Machine-learning estimates (not first-principles results):

Q: What does ML-HSE06 give for a W-on-Nb substitution in orthorhombic KCu$_{2}$NbSe$_{4}$ (Ama2) (remark: further charges may be stable)?
A: The ε(−/0) − E$_{v}$ is 2.08 eV.

Task: estimate the ML-r2SCAN with HSE06 band edges result for K vacancy in CsK2CuS2 (Pnnm) (remark: further charges may be stable).
Answer: ε(−/0) − E$_{v}$ 0.98 eV

Q: What does ML-r2SCAN+rVV10 with HSE06 band edges give for a Hf-on-Ac substitution in hexagonal AcCl$_{3}$ (P6$_{3}$/m) (remark: further charges may be stable)?
A: The ε(−/0) − E$_{v}$ is 5.50 eV.

Task: estimate the ML-r2SCAN with HSE06 band edges result for a vacant Cd site in orthorhombic MgCd$_{2}$Se$_{3}$ (Imm2) (remark: further charges may be stable).
Answer: ε(−/0) − E$_{v}$ 0.94 eV

Task: estimate the ML-r2SCAN with HSE06 band edges result for a Cr-on-In substitution in monoclinic Cu$_{2}$In$_{2}$SeS$_{3}$ (C2) (remark: further charges may be stable).
Answer: ε(−/0) − E$_{v}$ 1.03 eV

Task: estimate the ML-HSE06 result for an Al-on-Si substitution in orthorhombic SiSe$_{2}$ (Ibam) (remark: further charges may be stable).
Answer: ε(−/0) − E$_{v}$ 0.53 eV

Task: estimate the ML-HSE06 result for a F-on-O substitution in monoclinic Ge(SO$_{3}$)$_{2}$ (P2$_{1}$/c) (remark: further charges may be stable).
Answer: ε(−/0) − E$_{v}$ 4.28 eV

Q: What does ML-r2SCAN with HSE06 band edges give for interstitial O in tetragonal BaSr$_{4}$In$_{2}$O$_{8}$ (I4/mmm) (remark: further charges may be stable)?
A: The ε(−/0) − E$_{v}$ is 1.21 eV.

Task: estimate the ML-r2SCAN with HSE06 band edges result for a W-on-Ta substitution in tetragonal Sr$_{2}$RhTaO$_{6}$ (I4/m) (remark: further charges may be stable).
Answer: ε(−/0) − E$_{v}$ 2.79 eV

Q: What does ML-r2SCAN with HSE06 band edges give for a Li-on-Be substitution in hexagonal CsMgBe$_{3}$F$_{9}$ (P$\bar{6}$c2) (remark: further charges may be stable)?
A: The ε(−/0) − E$_{v}$ is 3.22 eV.

Task: estimate the ML-r2SCAN+rVV10 with HSE06 band edges result for an Al-on-Sn substitution in orthorhombic Ga$_{2}$SnS$_{4}$ (Cccm) (remark: further charges may be stable).
Answer: ε(−/0) − E$_{v}$ 1.59 eV

Q: What does ML-r2SCAN with HSE06 band edges give for Zn on Li's site in LiSrAsO4 (P31c) (remark: further charges may be stable)?
A: The ε(−/0) − E$_{v}$ is 4.94 eV.